Predictions of a model fitted to DFT for materials that may not exist:

ML-r²SCAN run on hexagonal TbCuGe (21-30) surface [P6_3mc] finished: workfunction = 3.5 eV
ML-r2SCAN+rVV10 run on a-Ta2O5-Nb2O5-GeO2-Bi2O3 (33.3 mol% GeO2, 19.2 mol% Nb2O5 and 12.5 mol% Bi2O3, balance Ta2O5) (remark: a learned potential made the glass) finished: per-atom formation energy = -2.6 eV atom⁻¹
ML-r2SCAN+rVV10 with HSE06 band edges run on Cu2CdGeTe4(001) (I-42m) covered by ZrO2(100) (P4_2/nmc) finished: valence band offset (ZrO2 relative to Cu2CdGeTe4) = -3.2 eV
ML-r2SCAN+rVV10 run on Ba(110) in contact with ζ-Fe2N-structured V2C(111) (remark: this method failed a lab check) finished: work of separation (WoS) = 1.9 J/m^2
ML-r2SCAN+rVV10 with HSE06 band edges run on Ni(111) in contact with fluorite-structured CeO2(110) finished: electron barrier height = 0.9 eV
ML-r²SCAN run on monoclinic Ag2PbO2 [C2/c] (remark: without LO-TO splitting) finished: ω_max(Γ) = 505 cm-1
ML-r²SCAN run on tetragonal CoPd4Ag [P4/mmm] finished: bulk modulus B = 167 GPa
ML-r²SCAN run on tetragonal Be3Te5 [P4_2/nnm], single Te ↔ Be site swap, charge: 0 finished: formation energy of a pair of neighbouring anti-site defects = 3.6 eV
ML-r²SCAN run on orthorhombic Y3InB (0 1 1) surface [Cmcm] finished: workfunction = 3.2 eV
ML-r²SCAN run on cubic FeRh7 [Fm-3m], point defect V_Fe[0], Fe-rich finished: formation enthalpy = 2.3 eV
ML-HSE06 run on orthorhombic YFeO3 (0 1 0) surface [Pnma], from the bulk band edges finished: ionisation energy = 6.6 eV
ML-r²SCAN run on interface between largely disordered Tl3Zr and Al2O3 (remark: a learned potential made the glass; this method failed a lab check) finished: effective metal work function = 3.7 eV
ML-r2SCAN+rVV10 with HSE06 band edges run on Co(0001) on SrF2(111) (fluorite structure) finished: electron barrier height = 3.5 eV
ML-r²SCAN run on CaCd on amorphous Al2O3 (remark: a learned potential made the glass) finished: unrelaxed W_ad = 2.3 J/m^2
ML-r2SCAN+rVV10 run on amorphous Si66Sr34 oxynitride with 42% N (remark: a learned potential made the glass) finished: mass density ρ_m = 3.5 g/cm3
ML-GGA-PBEsol run on orthorhombic Mo5NiP2 (0 1 0) surface [Pmmm] finished: workfunction = 4.5 eV
ML-r²SCAN run on rhombohedral Mg28Ti3Co3Sb2P2 [R3m] finished: estimated band gap = 0.0 eV
ML-r²SCAN run on monoclinic B3AsO6 [C2], at 300 K finished: κ_lat without phonon-isotope scattering = 4 W/(m K)
ML-r²SCAN run on tetragonal MgIn2GeN4 [I-42m], point defect V_N[0], N-rich finished: formation enthalpy = 1.8 eV
ML-r2SCAN+rVV10 run on Mo(110) in contact with TiAl-terminated antiperovskite-structured Ti3AlC(111) (remark: this method failed a lab check) finished: work of separation (WoS) = 5.3 J/m^2
ML-r2SCAN+rVV10 run on Ru(0001) in contact with rock salt-structured VC(001) (remark: this method failed a lab check) finished: work of separation (WoS) = 3.7 J/m^2
ML-r²SCAN run on orthorhombic LaYIn4 [Pmma] finished: enthalpy of formation = -0.6 eV atom⁻¹
ML-r²SCAN run on cubic Pd [Fm-3m], dilute In dopant finished: enthalpy of dissolution of the solute from its elemental form = -2.0 eV
ML-r²SCAN run on amorphous SiO2/HfO2 with a mixed-oxide dipole layer (75% Po, 25% Mo) (remark: a learned potential made the glass; this method failed a lab check; the HfO2 is largely crystalline) finished: ΔV_T = -0.86 V
ML-HSE06+D3 run on monoclinic Al4As2Se3 [P2_1/c] finished: estimated band gap = 2.5 eV
ML-r²SCAN run on rhombohedral VNb4 (01-18) surface [R-3m] finished: workfunction = 4.4 eV
ML-r²SCAN run on rhombohedral Zr3YB5 [R32] finished: electron-phonon resistivity at 300 K = 19 μΩ·cm
ML-HSE06+SOC run on interface of GaP with AlAs, (001) orientation, at the in-plane lattice constant of GaAs (remark: this method failed a lab check) finished: valence band offset (GaP relative to AlAs) = 0.3 eV
ML-r2SCAN with HSE06 band edges run on VCoSi/ZnO(0001) metal-semiconductor junction (remark: this method failed a lab check) finished: electron barrier height = -0.7 eV
ML-r²SCAN run on orthorhombic MnFeAl3Si [Amm2] finished: bulk modulus B = 145 GPa
ML-r²SCAN run on monoclinic CuSc2O4 [P2_1/c], temperature: 300 finished: average LTC at 300 K excluding isotope scattering, from r2SCAN Boltzmann transport calculations = 5 W/(m K)
ML-r²SCAN run on Rh3In2 [Pnma] finished: enthalpy of formation = -0.3 eV atom⁻¹